Machine-learning estimates, not calculations

At the ML-estimated hybrid DFT (HSE06) level, diffusion of C-site Cd via C vacancies in carborundum (SiC) (space group P6_3mc, #186) (4H, 2- charge state) shows a migration barrier of 4.43 eV.
At the ML-estimated hybrid DFT (HSE06) level, Ta migration by the interstitial mechanism in La2O3 (space group P-3m1) (hexagonal, charge +3) shows a migration barrier of 1.71 eV.
According to ML-estimated hybrid DFT (HSE06), the Si-Li pair (Si_Hf–Li_i) in ferroelectric orthorhombic hafnium(IV) oxide has a binding energy (positive if they attract) (Fermi level at the conduction band's bottom) of 0.14 eV.
At the ML-DFT (r2SCAN) level, diffusion of Si-site Sc via Si vacancies in nickel monosilicide (NiSi) (space group Pnma, #62) (orthorhombic) shows a migration barrier of 1.9 eV.
According to ML-predicted hybrid DFT (HSE06), the Cl-Si pair (Cl_P–Si_In) in zinc-blende indium monophosphide (space group F-43m, #216) has a binding energy (positive if they attract) (between neutral defects) of 0.33 eV.
According to ML-DFT (r2SCAN), diffusion of Ti-site Au via Ti vacancies in titanium disilicide (TiSi2) (space group Fddd, #70) (C54) has a migration barrier of 4.57 eV.
According to surrogate hybrid DFT (HSE06), the Si-Zr pair (Si_O–Zr_Ga) in β-gallium sesquioxide (space group C2/m, #12) has a binding energy (positive if they attract) (Si_O(+2) + Zr_Ga(+1) → Si_O–Zr_Ga(+3)) of -0.84 eV.
At the surrogate hybrid DFT (HSE06) level, C on N's site next to Nb on Si's site in Si2N2O (space group Cmc21) (remark: shallow levels aren't counted) shows a transition level above valence band (-1/-2) of 5.36 eV.